According to an ML model of a learned potential, melt-quenched amorphous Ga0.12As0.31Sb0.04Te0.38Se0.15 has a density ρ of 5.15 g cm⁻³. According to an ML model of a learned potential, amorphous Ge20Sb11Si32S37 has a density ρ of 3.14 g cm⁻³. According to an ML model of a learned potential, amorphous Te32Sb6Si8S46Se8 has a density ρ of 3.86 g cm⁻³. According to an ML model of a learned potential, melt-quenched amorphous Sb0.3Te0.45Se0.25 has a density ρ of 5.73 g cm⁻³. At the ML model of a learned potential level, melt-quenched amorphous Ge0.15Si0.19As0.32Te0.34 shows a density ρ of 4.62 g cm⁻³. At the ML model of a learned potential level, melt-quenched amorphous silicon strontium oxynitride (Sr/(Si+Sr) = 0.08, N/(N+O) = 0.27) shows a density ρ of 2.68 g cm⁻³. At the ML model of a learned potential level, non-crystalline (Al₂O₃)₀.₅₇₅(SiO₂)₀.₃₇₈(TiO₂)₀.₀₄₇ shows a density ρ of 2.74 g cm⁻³. According to an ML model of a learned potential, melt-quenched amorphous Al0.65Si0.22Mg0.13O1.55 has a density ρ of 2.74 g cm⁻³. At the ML model of a learned potential level, melt-quenched amorphous Ga0.23Si0.3S0.47 shows a density ρ of 2.78 g cm⁻³. According to an ML model of a learned potential, melt-quenched amorphous Ga0.09As0.15Sb0.1Se0.66 has a density ρ of 4.62 g cm⁻³. At the ML model of a learned potential level, amorphous Ge29Si15S56 shows a density ρ of 2.65 g cm⁻³. At the ML model of a learned potential level, melt-quenched amorphous Ge0.25Si0.16Se0.59 shows a density ρ of 3.91 g cm⁻³.